Rough figures, taken from calculations and perturbed at random.

Here the pair binding energy (neutral pair from neutral constituents, positive means attraction) for a complex of an interstitial H atom and an interstitial H atom ($\mathrm{H_{i}}$–$\mathrm{H_{i}}$) in α-quartz SiO$_{2}$ (P3$_{2}$21) is given by approximate DFT-HSE06 as about 4.4 eV.
Checked the approximate DFT-r2SCAN segregation energy from bulk Si for substitutional Tl on Ge or Si sites at the Si$_{0.5}$Ge$_{0.5}$/Si(110) interface (0.6 x 10^14 cm^-2) (remark: the alloy is an ordered stand-in) and got -0.22 eV.
Based on approximate DFT-HSE06, the energy barrier for migration within the (0 0 1) plane for Hf migration by the vacancy mechanism in GaN (P63mc, wurtzite, on Ga's site, paired with a vacancy of Ga, charge -2) is estimated at about 2.6 eV.
The short answer is that the approximate DFT-HSE06 three-dimensional migration energy for Se migration by the vacancy mechanism in SiC (F-43m, 3C, on Si's site, paired with a vacancy of Si, charge +1, unpaired electrons: 1) is about 6.33 eV.
The three-dimensional migration energy obtained with approximate DFT-r2SCAN for migration of the P interstitial in rutile GeO$_{2}$ (3+ charge state) is 3.3 eV.
